| Crystal | Symmetry | Functional | N(E$_F$) [per eV per atom] |
|---|---|---|---|
| Ag5Zn6Ge | P63/m | ML-r²SCAN | 0.242 |
| strontium copper silver nitride (Sr$_4$CuAgN$_2$) | Amm2, orthorhombic | ML-r²SCAN | 0.086 |
| CaAuSn6 | P4/mmm | ML-r²SCAN | 0.428 |
| BaPd6Al4 | P1 | ML-r²SCAN | 0.377 |
| zirconium nickel arsenide (ZrNiAs) | P6$_3$/mmc, hexagonal | ML-r²SCAN | 0.394 |
| Sc$_8$PSe$_3$S$_3$ | R$\bar{3}$m, rhombohedral | ML-r²SCAN | 0.433 |
| zinc bismuth nitride (Zn$_4$Bi$_3$N$_2$) | C2/m, monoclinic | ML-r²SCAN+rVV10 | 0.182 |
| rhodium selenide (Rh$_8$Se) | P$\bar{6}$2m, hexagonal | ML-r²SCAN | 1.32 |
| Zr2BiPd | R3m | ML-r²SCAN | 0.710 |
| SiNiAu | Cmcm, orthorhombic | ML-r²SCAN | 0.330 |
| Ca4YPd5 | P4/mmm | ML-r²SCAN | 0.346 |
| gadolinium manganese silicide (GdMnSi$_2$) | Cmcm, orthorhombic | ML-r²SCAN | 0.291 |
| Y2AlSb2 | P4/mbm | ML-r²SCAN+rVV10 | 0.400 |
| Ba-Ta-In compound BaTaIn$_2$ | Fm$\bar{3}$m, cubic | ML-r²SCAN | 0.642 |
| Y8Fe2Mg | C2/m | ML-r²SCAN | 0.82 |
| Au4InTa5 | P4/mmm | ML-r²SCAN | 0.668 |
| Fe-Sr compound Fe$_3$Sr | Pmmm, orthorhombic | ML-r²SCAN | 0.669 |
| Sc-Al-Ga compound ScAlGa | Pnma, orthorhombic | ML-r²SCAN | 0.509 |
| La$_3$BC$_3$ | Cmcm, orthorhombic | ML-r²SCAN | 0.0536 |
| Mg2Cu8SiB3 | R-3m | ML-r²SCAN | 0.229 |
| BaY$_6$Mg$_2$Zn$_9$Co$_{12}$ | Cm, monoclinic | ML-r²SCAN | 0.487 |
| Ca7Al35Co7SiPd10 | Imm2 | ML-r²SCAN | 0.348 |
| Sc$_2$GeSb$_4$Se$_{12}$ | C2/m, monoclinic | ML-r²SCAN+rVV10 | 0.270 |
| Y4MnIn2W3C6 | P63/mmc | ML-r²SCAN | 0.311 |